Estimates from a network trained on simulations (not simulated directly):

According to ML-HSE06, Se vacancy in La4Se3O3 (space group C2/c) (remark: further charges may be stable) has a (1+/0) charge transition level above the VBM of 2.70 eV.